Read every value below as a machine-learned estimate of what the stated method would give, not as a calculation or measurement. Some random noise has been added.

ML-estimated r²SCAN | a substitutional Ge atom at the buried interface of Hf2Au-covered Si(110) (remark: an idealized interface) | bulk-to-interface segregation energy | -0.3 eV
When Na(110) on Ru-ended RuSi(111) (caesium chloride type) with a sheet density of 1.2e15 F atoms per cm² between them (remark: not checked against measurements) is treated with ML-estimated r²SCAN, the work of separation (relaxed separated slabs minus the joined interface, per unit area, with the impurity on its preferred side) is 0.96 J m-2.
ML-estimated r²SCAN+rVV10 separation energy per unit area (after relaxation, impurity kept on the side that minimizes the energy) for the In(101)/MgF2(110) (rutile type) boundary decorated with C at a coverage of 0.55 ML (remark: this method failed a lab check: a work of adhesion's change between two substrates): 0.5 J m-2.
When interstitial Pt trapped by the BV cluster in germanium is treated with ML-estimated HSE, the capture energy (drop in energy on adding one neutral interstitial to the neutral cluster) is 4.22 eV.
Property: segregation energy (dopant energy at the best interface site minus that inside the semiconductor); system: the Ta3Sn (relaxed from COD 4123983)/Si(110) heterointerface hosting Al on a host lattice site (remark: an idealized interface); ML-estimated r²SCAN value: -1.83 eV.
In this work, the bulk-to-interface segregation energy for Se occupying one Si site at the AuZn/Si(110) interface (remark: an idealized interface) at the ML-estimated r²SCAN level is -2.3 eV.
Question: For the nearest-neighbour pair of Bi on the S sublattice and the Pd_Mo substitutional defect in 1L-MoS2, what is the neutral complex binding energy in ML-estimated HSE? Answer: about 1.3 eV.
In the case of Hf on W's site next to O on Se's site in 2H-WSe2 (P63/mmc), the pairing energy for neutral pair from neutral constituents (positive = bound) from ML-estimated HSE is 0.70 eV.
